Compound & Symmetry & Case & Theory & Remark & Result \\
\hline
tetragonal Ca3Hf2Sn9Ru10Au2 (130) surface & P4/m & - & ML-DFT (r2SCAN) & - & surface energy 1.36 J/m² \\
tetragonal Ni3As4O8 & P-42_1c & - & ML-HSE06, on the structure from r2SCAN & - & electronic permittivity 4.32 \\
Pd(111) bonded to Al2O3(0001) (corundum structure) & - & - & ML-r2SCAN+rVV10 with HSE06 band edges & - & electron barrier 5.82 eV \\
amorphous As39Ge22Se39 & - & - & ML-DFT (r2SCAN) & a learned potential made the glass & static dielectric constant 12.3 \\
β-(Al0.625Ga0.375)2O3/β-(Al0.75In0.25)2O3 on β-Al1.25In0.25Ga0.5O3(010) & - & - & an ML model of a dielectric-dependent hybrid + SOC & this method failed a lab check & electron barrier from the first layer into the second -0.56 eV \\
SrMnO3 & R-3m & O migration by the vacancy mechanism, charge: -2, path: the easiest & ML-r2SCAN+U on a learned potential's paths & - & migration barrier 0.67 eV \\
Zr2Cu on InGaAs2(110) & - & - & ML-DFT (r2SCAN) & - & interface energy -0.90 J/m² \\
cubic Ba2PdTiO6 & Fm-3m & V_O migration, ion charge: -2, path: the easiest & ML-HSE06 on a learned potential's paths & - & migration barrier 1.04 eV \\